About these data: all values are estimated by a machine-learned model of the named method and are neither calculated nor measured. Some random noise has been added.

The pair stabilization energy (energy saved by combining two neutral defects into a neutral complex) for the nearest-neighbour configuration of the F-on-O substitution and the Br-on-O substitution in wurtzite BeO, according to estimated HSE06, is about 0.8 eV.
Property: relaxed separation work (lower of the values for leaving the impurity on the film or on the substrate); system: a film of Bi(0001) on bixbyite-type Sc2O3(110) with 7.3 atoms of F per square nanometre at the interface (remark: this method failed a lab check: a work of adhesion's change between two substrates); estimated r2SCAN+rVV10 value: about 1.08 J/m2.
The estimated HSE06 result for the defect-pair binding energy of zinc-blende BAs with the O interstitial sitting right next to C at a site normally held by As (remark: all defects neutral) is 1.60 eV.
The estimated r2SCAN+rVV10 data give the relaxed work of separation (impurity left on the energetically preferred surface) for Pd(001) deposited over 8.4 atoms/nm² of S on rutile-type RuO2(100) (remark: this method has passed no lab check, and failed one on pairs that react) as about 0.8 J/m².
The estimated r2SCAN+rVV10 functional places the impurity-modified work of separation for the W(110)-on-Nb2O5(111) (B-type pentoxide structure) interface carrying an amount of C equivalent to 3/4 ML (remark: this method failed a lab check: a work of adhesion's change between two substrates) at 0.8 J/m2.
Result for the 1NN complex of interstitial Hf with Cu at an interstitial site in Si (Fd-3m), estimated HSE06 level, binding energy (drop in energy from two distant neutral defects to one neutral pair): 0.7 eV.
In this work, the dopant segregation energy for Zn occupying one Si site at the Si(110) face beneath a layer of PdSi (remark: an idealized interface) at the estimated r2SCAN level is -2.25 eV.
The work of separation after relaxation obtained with estimated r2SCAN+rVV10 for the Fe(110)/baddeleyite-type ZrO2(001) interface after the addition of an amount of Cl equivalent to 1/2 ML (remark: this method failed a lab check: a work of adhesion's change between two substrates) is 0.5 J/m2.
Within the estimated r2SCAN approximation, the interface segregation energy (lowest-energy interface site minus semiconductor bulk site) for Al at a site normally held by Si placed at the WC-on-Si(111) interface (remark: an idealized interface) takes the value -2.0 eV.
In estimated r2SCAN, the segregation energy (final minus initial energy as the dopant leaves the semiconductor interior for the best interface site) associated with a single vanadium interstitial at the interface that Si(110) forms with MoNi3 (remark: an idealized interface) is -2.3 eV.
For a system consisting of the H_Ge substitutional defect directly beside Cd at a site normally held by Ge in germanium, the estimated HSE06 neutral-state binding energy is 1.43 eV.
For reference, the estimated HSE06 defect-pair binding energy for substitutional Mn on the Ga site adjacent to a vacancy on the As sublattice in zinc-blende GaAs (remark: all defects neutral) is 0.5 eV.
